Machine-learning estimates, not calculations

R-3c LaAlO3(01-12) on P42/nmc ZrO2(001) | ML-r2SCAN+rVV10 | separation work 1.93 J/m^2
film of tetragonal MnO₂(110) on cubic Xe(110) | ML-r2SCAN+rVV10 | separation work 0.41 J/m^2
film of tetragonal WSi₂(101) on hexagonal Nb₂GaC(0001) | ML-r2SCAN+rVV10 | separation work 4.67 J/m^2
film of W(100) (Im3̄m) on tetragonal Ba₄As₂O(001) | ML-r2SCAN+rVV10 (remark: this method failed a lab check: work of separation) | separation work 1.73 J/m^2
film of tetragonal TiAl₃(112) on cubic ScSb(100) | ML-r2SCAN+rVV10 | separation work 1.61 J/m^2
film of cubic LaRh₂(100) on orthorhombic ZrSi(010) | ML-r2SCAN+rVV10 | separation work 3.72 J/m^2
Im-3m V(100) on I-42m NiSi3P4(100) | ML-r2SCAN+rVV10 (remark: this method failed a lab check: work of separation) | separation work 3.97 J/m^2
film of cubic TmAu(111) on cubic BaSnO₃(110) | ML-r2SCAN+rVV10 (remark: this method failed a lab check: work of separation) | separation work 2.83 J/m^2
film of cubic Mo(110) on hexagonal HfB₂(0001) | ML-r2SCAN+rVV10 | separation work 5.41 J/m^2
film of tetragonal NbAs(101) on trigonal MgO₂H₂(0001) | ML-r2SCAN+rVV10 (remark: this method failed a lab check: work of separation) | separation work 0.37 J/m^2
film of tetragonal ThOS(001) on cubic ZnSe(100) | ML-r2SCAN+rVV10 | separation work 0.83 J/m^2
Tl(0001)/ζ-Fe2N-structured V₂C(111) interface | ML-r2SCAN+rVV10 (remark: this method has passed no lab check, and failed one on pairs that react) | ideal work of separation (W_sep) 1.87 J/m^2
film of rhombohedral CsICl₂(011̄2) on trigonal HfS₂(0001) | ML-r2SCAN+rVV10 | separation work 0.16 J/m^2
film of cubic Nb₃Pt(111) on cubic Ir(111) | ML-r2SCAN+rVV10 | separation work 5.08 J/m^2
film of orthorhombic Ir₂Si(100) on cubic Ir(100) | ML-r2SCAN+rVV10 | separation work 5.24 J/m^2
film of rhombohedral KPrTe₂(101̄4) on cubic SiC₂N₄(100) | ML-r2SCAN+rVV10 | separation work 0.67 J/m^2
film of hexagonal HfB₂(0001) on cubic LaH₂(111) | ML-r2SCAN+rVV10 | separation work 3.38 J/m^2
Pt(001)/andalusite-structured Al₂SiO₅(001) interface | ML-r2SCAN+rVV10 (remark: this method failed a lab check: a work of adhesion's change between two substrates) | ideal work of separation (W_sep) 0.96 J/m^2
film of hexagonal TaGe₂(101̄1) on tetragonal TiAl₃(112) | ML-r2SCAN+rVV10 | separation work 2.66 J/m^2
Pbcn W2C(101) on I-42d CuBSe2(101) | ML-r2SCAN+rVV10 (remark: this method failed a lab check: work of separation) | separation work 2.6 J/m^2
P213 FeSi(100) on P-3m1 MgO2H2(0001) | ML-r2SCAN+rVV10 | separation work 0.46 J/m^2
Cmmm Ta5B6(010) on Ccce AuSn4(110) | ML-r2SCAN+rVV10 | separation work 2.83 J/m^2
film of tetragonal Mo₅Si₃(110) on hexagonal Zr₅Al₃C(101̄0) | ML-r2SCAN+rVV10 | separation work 3.68 J/m^2
film of hexagonal Ti₃AlC₂(0001) on cubic Nb₃Sn(110) | ML-r2SCAN+rVV10 | separation work 3.8 J/m^2
P42/mnm TaO2(100) on Pnma YCuS2(001) | ML-r2SCAN+rVV10 (remark: this method failed a lab check: work of separation) | separation work 0.46 J/m^2
film of trigonal Ni₂In₃(101̄0) on hexagonal AlTi₄N₃(0001) | ML-r2SCAN+rVV10 | separation work 4.04 J/m^2
film of rhombohedral Ca₂AsI(101̄4) on tetragonal InGaSb₂(100) [zincblende (110)] | ML-r2SCAN+rVV10 | separation work 0.6 J/m^2
film of hexagonal WN(0001) on tetragonal ZrSiSe(001) | ML-r2SCAN+rVV10 | separation work 1.67 J/m^2
Pnma CaH2(001) on I-42d MgGeP2(100) | ML-r2SCAN+rVV10 | separation work 0.83 J/m^2
film of tetragonal CoPt(001) on trigonal MgCl₂(0001) | ML-r2SCAN+rVV10 (remark: this method failed a lab check: work of separation) | separation work 0.2 J/m^2
film of tetragonal InGaP₂(001) [zincblende (100)] on orthorhombic AlInN₂(100) [wurtzite (11-20)] | ML-r2SCAN+rVV10 | separation work 1.96 J/m^2
R-3c Ti2O3(0001) on Fm-3m Mg2Ge(110) | ML-r2SCAN+rVV10 (remark: this method failed a lab check: work of separation) | separation work 1.61 J/m^2